We used a machine-learned model to estimate what the named method would give for every value below; these are not calculations or measurements. Some random noise has been added.

Going by surrogate DFT-HSE06, the binding energy (positive if they attract) (between neutral defects) for Ba on Si's site next to interstitial H in diamond cubic Si (Fd-3m) should be about 2.27 eV.
This section concerns the Ru_Ge–C_Ge pair in Ge, whose pairing energy (energy cost of separating the pair) for neutral pair from neutral constituents in surrogate DFT-HSE06 is 0.7 eV.
Surrogate DFT-HSE06 | the W_Si-Ag_Ge complex in zinc blende Si₀.₅Ge₀.₅ (F4̄3m, cubic, long-range-ordered alloy) | binding energy of the complex for neutral defects (isolated defects minus complex) | 0.80 eV
Result for the defect in diamond cubic silicon made by adding one Li atom in an interstitial position to a complex of one vacancy and one P on adjoining lattice sites (remark: all defects neutral), surrogate DFT-HSE06 level, binding energy of the added interstitial: 1.7 eV.
At the surrogate DFT-HSE06 level, the full dissociation energy (cost of separating the cluster into a vacancy and individual dopants, all neutral) for a vacancy with two Se and two In on neighbouring lattice sites in Ge is 6.1 eV.
Using surrogate DFT-HSE06, we find that the association energy for neutral pair from neutral constituents (positive = bound) for Na on Si's site next to Sb on Si's site in zinc-blende SiGe (F-43m, an ordered alloy) is 1.3 eV.
System: a nearest-neighbor C_Ge–Cd_Ge pair in diamond-cubic Ge; functional: surrogate DFT-HSE06; binding energy (positive means attraction) for neutral pair from neutral constituents: about 1.0 eV.
Here the total association energy (energy released when the vacancy and all dopants come together, all species neutral) for a vacant site bordered by one As and two Be in substitutional positions in germanium is given by surrogate DFT-HSE06 as 2.75 eV.
With exchange and correlation described by surrogate DFT-HSE06, the incremental interstitial binding energy for an extra B atom between lattice sites attached to a vacancy with four Sn on neighbouring lattice sites in Ge (remark: all defects neutral) is 4.50 eV.
For a substitutional H dopant complexed with the O interstitial (H_Ge–O_i) in diamond-cubic germanium (Fd-3m, no. 227), we find the surrogate DFT-HSE06 binding energy (positive if they attract) (between neutral defects) to be 1.81 eV.
In this work, the association energy (positive if bound) for neutral pair from neutral constituents for an Y_Si-H_Ge pair in zinc blende SiGe (ordered mixed crystal) at the surrogate DFT-HSE06 level is 3.3 eV.
